Estimated by a model fitted to DFT

beta-Ga2O3 (C2/m), interstitial Na paired with F occupying one O site at nearest-neighbour distance
functional: ML-estimated HSE06
binding energy of the +2 complex: -0.38 eV

TiO2 (P42/mnm), migration of interstitial Mn, rutile, charge +3
functional: ML-estimated r2SCAN
migration barrier: 0.97 eV

wurtzite AlN (P63mc), N interstitial beside a vacant Al site
functional: ML-predicted HSE06
remark: shallow levels aren't counted
(-1/-2) level measured from the valence band maximum: 2.98 eV

monoclinic HfO2 (P21/c), W on Hf's site next to interstitial Li
functional: surrogate HSE06
remark: shallow levels aren't counted
ε(0/-2) referenced to the valence band edge: 5.14 eV

wurtzite GaN, interstitial F next to interstitial Li
functional: surrogate HSE06
binding energy for all-neutral constituents: 3.43 eV

cubic Sc2O3, complex of antimony in place of one scandium atom and a carbon interstitial
functional: estimated HSE06
remark: shallow levels aren't counted
thermodynamic +6/+4 level above the valence band: 1.71 eV

HfSiO4 (I41/amd), nearest-neighbour pair of a single Cl interstitial and Sr on the Si sublattice
functional: ML-estimated HSE06
remark: shallow levels aren't counted
ε(+3/+2) referenced to the valence band edge: 0.14 eV

wurtzite ZnO (P63mc), Sb-on-Zn substitution directly beside Ag substituting for Zn
functional: ML-estimated HSE06
remark: shallow levels aren't counted
distance of the +1/0 level below the conduction band: 0.41 eV

hexagonal La2O3, one Ta atom in place of a host La atom immediately neighbouring a single Sr atom replacing La
functional: surrogate HSE06
remark: shallow levels aren't counted
transition level for -1/-3 relative to the VBM: 5.13 eV

4H-SiC (P63mc), Pt_Si-V_C pair
functional: ML-HSE06
remark: shallow levels aren't counted
ε(0/-1) − E_V: 1.89 eV

SiO2 (P3221), Pd migration by the interstitial mechanism, α-quartz, charge +2
functional: estimated r2SCAN
migration energy: 0.46 eV

cubic ZnSe, Cl_Se-Y_Zn complex
functional: surrogate HSE06
remark: shallow levels aren't counted
+2/0 level, VBM-referenced: 2.19 eV